| Formula | Space group | Functional | Result |
|---|---|---|---|
| YZr3Fe4Re4 | P1 | ML-r2SCAN | interband ε2 at 1.25 eV 41.3 |
| U2CoSi2Ir | R32 | ML-r2SCAN | magnetization 0.163 T |
| TaB(010)/cubic GeTe(100), fit 2 | - | ML-r²SCAN+rVV10 | minimum interfacial distance 2.46 Å |
| NbMn2Ba3 | P4/mmm | ML-r2SCAN | cell volume per atom 37.4 Å^3/atom |
| Li4WSe2O11 | C2 | ML-r2SCAN | bandgap pressure coefficient αP 17 meV/GPa |
| Sc2InGe | P21/m | ML-r2SCAN | product of electrical resistivity ρ and carrier mean free path λ 17.1 ×10⁻¹⁶ Ω m² |
| MgAl2SnO6 | Pnma | ML-HSE06 | cell volume per atom 10.07 Å^3/atom |
| Y2Zn2Sn | P4/mbm | ML-r2SCAN | universal anisotropy 0.59 |
| CsInMg4S8 | F-43m | ML-r2SCAN | amorphous limit of the lattice thermal conductivity 0.714 W/mK |
| Ti3NbNi2 | P4/mmm | ML-r2SCAN | Poisson's ratio σ 0.396 |
| Li7BiS2 | I4/mmm | ML-HSE06 | predicted fundamental gap including spin–orbit effects 1.19 eV |
| Mg6Sc4Ga3Mo6 | Cmc21 | ML-r2SCAN | −ε1/ε2 at 633 nm 0.10 |
| Sr2AuO2F | R-3m | ML-r2SCAN | bulk/shear modulus ratio 3.89 |
| MoRh2Pd | I4/mmm | ML-r2SCAN | universal anisotropy 0.62 |
| Ni5Ge3 | C2/c | ML-r2SCAN | resistivity × MFP, worst axis 18.2 ×10⁻¹⁶ Ω m² |
| La5NiSe4 | I4/m | ML-r2SCAN | transverse wave speed cT 2.27 km s⁻¹ |